Estimated by a model fitted to DFT

compound & theory & remark & interfacial work of separation [J/m^2] \\
\hline
Ag$_{2}$GeS$_{3}$(100) covered by KCuO$_{2}$(110) & ML-r²SCAN+rVV10 & - & 0.35 \\
P63/mmc Ta2GaC(0001) on I41/amd Sn(110) & ML-r²SCAN+rVV10 & - & 3.2 \\
film of CoAl(110) on La$_{2}$SiO$_{5}$(−101) & ML-r²SCAN+rVV10 & this method failed a lab check: a work of adhesion's change between two substrates & 1.26 \\
Al3Sc(111) on CaMoO4(001) (scheelite structure) & ML-r²SCAN+rVV10 & this method failed a lab check: a work of adhesion's change between two substrates & 0.95 \\
PdTe(10-10) covered by Pd$_{4}$S(100) & ML-r²SCAN+rVV10 & - & 2.17 \\
Lu(10-11) covered by Ho(0001) & ML-r²SCAN+rVV10 & - & 2.58 \\
HgI$_{2}$(001) covered by Cu$_{2}$GeTe$_{3}$(010) & ML-r²SCAN+rVV10 & this method failed a lab check: work of separation & 0.25 \\
LiI(100) covered by Ta$_{2}$C(01-11) & ML-r²SCAN+rVV10 & this method failed a lab check: work of separation & 0.62 \\
LiBr(100) covered by Cu$_{2}$ZnSiTe$_{4}$(001) & ML-r²SCAN+rVV10 & - & 0.25 \\
YAlO$_{3}$(001) covered by Cs$_{2}$TeCl$_{6}$(110) & ML-r²SCAN+rVV10 & - & 0.41 \\
Pm-3m Cu3Au(100) on Pnma SrNbO3(101) & ML-r²SCAN+rVV10 & - & 1.78 \\
cubic CsPbBr$_{3}$(110) covered by Dy$_{2}$O$_{2}$Te(103) & ML-r²SCAN+rVV10 & - & 0.49 \\